Output of a DFT surrogate for materials that may not exist

Calculations on CsIrSeO(10-12) (space group P3m1, no. 156) with ML-r2SCAN+rVV10 yield a surface formation energy of 0.5 J/m2.